A fitted model's guesses for possibly hypothetical materials (not calculations):

When CsNSi$_2$Zr$_3$ (space group Fd-3m) is calculated with ML-r²SCAN, the bulk modulus is 86 GPa.
When N$_6$Na$_4$Si$_2$Sr$_3$ (space group Cm) is calculated with ML-r²SCAN, the bulk modulus is 73 GPa.